Output of a DFT surrogate for materials that may not exist.

We ran ML-r2SCAN on WGe2/Ge (110) and found that its interfacial energy γ is 1.15 J/m^2.
We ran ML-r2SCAN+rVV10 on C14H7N3O6 (P2/c) and found that its hole mass is 6.5 m_0.
We ran ML-HSE06 on Ba_Au in auric oxide (Fdd2) (remark: further charges may be stable) and found that its trap level E_t − E_v (+/0) is 0.65 eV.
When melt-quenched amorphous Si29As35Se36 (at.%) is calculated with ML-r2SCAN+rVV10 (remark: a learned potential made the glass), the ΔE_f is -0.14 eV atom⁻¹.
We ran ML-r2SCAN with HSE06 band edges on Mg_O in tantala (C2/m) (in the growth that favours it most) (remark: further charges may be stable) and found that its midgap formation energy is -0.52 eV.
We ran ML-r2SCAN with hybrid band edges on amorphous Sc0.6Tm0.4O1.5 on 4H-SiC (remark: a learned potential made the glass; this method failed a lab check; 4f levels left out) and found that its conduction-edge offset (Sc0.6Tm0.4O1.5 relative to 4H-SiC) is 0.42 eV.
We ran ML-r2SCAN and r2SCAN+rVV10 on Pb5S2F6 (C2/m) and found that its static dielectric constant is 43.4.
When FePd (P4/mmm) is calculated with ML-r2SCAN, the orientation-averaged linear expansion coefficient α(300 K) is 14.0 ppm/°C.
When monoclinic HfZrO4 (10-2) [ferroelectric hafnia (210)] covered by orthorhombic PbZrO3 (001) is calculated with ML-r2SCAN+rVV10 (remark: this method failed a lab check), the work of separation W_sep is 2.17 J/m^2.
When Ca3Mg2Ag7 (R-3m) is calculated with ML-r2SCAN, the elastic shear modulus is 20.7 GPa.
When Ca2Ac6MgO12 (Pnma) is calculated with ML-r2SCAN+U and HSE06, the high-frequency dielectric constant is 3.85.
We ran ML-r2SCAN on amorphous As60Sn40 oxide (remark: a learned potential made the glass) and found that its static dielectric constant ε_0 is 10.3.
When Sr on Cu's site in Sr2CuO2Cl (R-3m) is calculated with ML-DD-RSH-CAM (remark: further charges may be stable), the trap level E_t − E_v (0/-) is 5.04 eV.
When a neutral O vacancy in TlU(PO4)2 (P-3m1) (O-rich) is calculated with ML-r2SCAN, the formation energy is 4.19 eV.
We ran ML-r2SCAN with HSE06 band edges on Co2P/Ga2AsSb (001) (remark: this method failed a lab check) and found that its n-type Schottky barrier is 0.18 eV.
When amorphous Al59La29Fe12 oxide is calculated with ML-r2SCAN (remark: a learned potential made the glass), the static dielectric constant ε_0 is 14.2.
When v_Mg migration in chalcopyrite magnesium germanium phosphide (ion charge: 2, path: the easiest) is calculated with ML-r2SCAN on a learned potential's paths, the E_mig is 0.64 eV.
When Pd3P on Si(001) is calculated with ML-r2SCAN with HSE06 band edges (remark: this method failed a lab check), the n-type Schottky barrier is 0.57 eV.
When Ca (001)/LiYF4 (101) is calculated with ML-r2SCAN+rVV10 (remark: this method failed a lab check), the work of separation W_sep is 0.59 J/m^2.
We ran ML-r2SCAN on Cu2HgAsS4 (I-42m) and found that its ΔH_f is -0.19 eV atom⁻¹.
When beta-lutetium pyrosilicate is calculated with ML-HSE06, the high-frequency dielectric constant is 2.98.
We ran ML-r2SCAN on Ca2Pd2Pt2Ge3 (I-4m2) and found that its ΔH_f is -0.82 eV atom⁻¹.
We ran ML-HSEsol on La4BiTe3 (R-3m) and found that its estimated band gap is 0.00 eV.
We ran ML-r2SCAN on NbNi3/InP (110) and found that its interfacial energy γ is 0.59 J/m^2.